{"formula": "Bi3Lu on amorphous HfSiO4", "xc": "ML-r²SCAN", "remark": "a learned potential made the glass; this method failed a lab check", "effective workfunction Φ_eff [eV]": 4.04}
{"formula": "amorphous HfO2 with a crystalline W3YN4 overlayer", "xc": "ML-r²SCAN", "remark": "a learned potential made the glass; this method failed a lab check", "effective workfunction Φ_eff [eV]": 3.92}
{"formula": "amorphous Al2O3 with a crystalline MoPbC2 overlayer", "xc": "ML-r²SCAN", "remark": "a learned potential made the glass; this method failed a lab check", "effective workfunction Φ_eff [eV]": 4.19}
{"formula": "amorphous ZrO2 with a largely disordered RuSc overlayer", "xc": "ML-r²SCAN", "remark": "a learned potential made the glass; this method failed a lab check", "effective workfunction Φ_eff [eV]": 3.57}
{"formula": "amorphous HfO2 with a crystalline Mo3WC4 overlayer", "xc": "ML-r²SCAN", "remark": "a learned potential made the glass; this method failed a lab check", "effective workfunction Φ_eff [eV]": 4.32}
{"formula": "amorphous Al2O3 with a crystalline Mo3ScC4 overlayer, interfacial oxygen 2 nm⁻²", "xc": "ML-r²SCAN", "remark": "a learned potential made the glass; this method failed a lab check", "effective workfunction Φ_eff [eV]": 3.97}
{"formula": "amorphous Al2O3 with a largely disordered Al3V overlayer", "xc": "ML-r²SCAN", "remark": "a learned potential made the glass; this method failed a lab check", "effective workfunction Φ_eff [eV]": 3.63}
{"formula": "amorphous HfO2 with a Bi3Pt overlayer, interfacial oxygen 2 nm⁻²", "xc": "ML-r²SCAN", "remark": "a learned potential made the glass; this method failed a lab check", "effective workfunction Φ_eff [eV]": 4.81}
{"formula": "amorphous SiO2 with an AuZn overlayer", "xc": "ML-r²SCAN", "remark": "a learned potential made the glass; this method failed a lab check", "effective workfunction Φ_eff [eV]": 4.18}
{"formula": "amorphous Al2O3 with a Sr3Au overlayer, interfacial oxygen 2 nm⁻²", "xc": "ML-r²SCAN", "remark": "a learned potential made the glass; this method failed a lab check", "effective workfunction Φ_eff [eV]": 3.21}
{"formula": "amorphous HfSiO4 with a crystalline TaN overlayer, interfacial oxygen 4.5 nm⁻²", "xc": "ML-r²SCAN", "remark": "a learned potential made the glass; this method failed a lab check", "effective workfunction Φ_eff [eV]": 5.62}
{"formula": "HfV on amorphous Al2O3 with 7 O/nm² between them", "xc": "ML-r²SCAN", "remark": "a learned potential made the glass; this method failed a lab check", "effective workfunction Φ_eff [eV]": 3.45}
{"formula": "amorphous HfO2 with an Ag3Ta overlayer, interfacial oxygen 2 nm⁻²", "xc": "ML-r²SCAN", "remark": "a learned potential made the glass; this method failed a lab check", "effective workfunction Φ_eff [eV]": 4.34}
{"formula": "Al3W on amorphous ZrO2 with 2 O/nm² between them", "xc": "ML-r²SCAN", "remark": "a learned potential made the glass; this method failed a lab check", "effective workfunction Φ_eff [eV]": 3.71}
{"formula": "amorphous Al2O3 with a crystalline NbTaC2 overlayer, interfacial oxygen 2 nm⁻²", "xc": "ML-r²SCAN", "remark": "a learned potential made the glass; this method failed a lab check", "effective workfunction Φ_eff [eV]": 5.06}
{"formula": "amorphous ZrO2 with a crystalline BiC overlayer, interfacial oxygen 2 nm⁻²", "xc": "ML-r²SCAN", "remark": "a learned potential made the glass; this method failed a lab check", "effective workfunction Φ_eff [eV]": 4.29}